ML-DFT-r2SCAN predicts that lambda-manganese(IV) oxide (remark: without LO-TO splitting) has a highest phonon wavenumber at q = 0 (without LO–TO splitting) of 717 cm^-1.
ML-DFT-r2SCAN gives MgSiO3 [Imma] (remark: without LO-TO splitting) a highest phonon wavenumber at q = 0 (without LO–TO splitting) of 879 cm^-1.